Approximate values: calculated results with some random noise added.

For the V_Si–As_Si center in diamond cubic Si (#227), approximate r²SCAN gives the E_rel (lowest found at r = 4.52 Å, q = +1, zero at the nearest pair) as 1.1 eV.
In approximate r²SCAN+rVV10, the work of interfacial separation associated with P3221 SiO2(10-10)/F-43m SiC(110) is 2.87 J/m2.
The approximate PBE0 value of the (0/+1) level relative to the valence band maximum for Al on Si's site next to Si on Hf's site in HfSiO4 (I41/amd) (remark: Al_Si–Si_Hf(+1) can rearrange into a lower defect; Al_Si–Si_Hf can rearrange into a lower defect; the host may rearrange around Al_Si–Si_Hf(+1)) is about 1.0 eV.
Next is C on Si's site next to S on O's site in alpha-quartz SiO2 (P3221) (remark: C_Si–S_O can rearrange into a lower defect), where approximate PBE0 puts the (0/+1) level relative to the valence band maximum at 2.8 eV.
For diffusion of interstitial H in β-Si3N4 (+1 charge state), the upper bound for the barrier height of long-range 3-D migration at the approximate r²SCAN level of theory is 2.39 eV.
In this work, the valence band discontinuity ΔEv (positive if higher in K2HgO2) for the I4/mmm K2HgO2(101)/P-3m1 CaMg2Bi2(10-11) heterojunction at the approximate r²SCAN+rVV10 with HSE06 band edges level is -4.1 eV.
The short answer is that the approximate HSE06 pair binding energy for neutral defects (energy released on pairing) for the V_As–O_As center in zincblende GaAs (remark: the host may rearrange around O_As–v_As(0); O_As–v_As can rearrange into a lower defect; v_As can rearrange into a lower defect) is about 1.35 eV.
Next is the Sb_Sn–F_O center in rutile SnO2 (#136), where approximate r²SCAN puts the E_rel (lowest found at r = 4.83 Å, q = +2, zero at the nearest pair) at about -0.26 eV.
